Estimates, from a fitted model

For each compound: ML-estimated linear thermal expansion coefficient [10⁻⁶ K⁻¹]; ML-estimated thermal conductivity [W/(cm K)]; ML-estimated highest optical phonon frequency [cm⁻¹]
Ba2La0.2Pr0.8NbO6: 8.0 0.015 774
HfIr: 8 0.41 135
Hf5Si2.9Al0.1: 9 0.15 390
Na2Ge2O5: 12 0.038 916
HgBr0.5Cl0.5: 62 0.0047 267
Cs3Hf2InC25: 12 0.21 1904
K0.8Cl0.2O5.67: 40 0.011 1403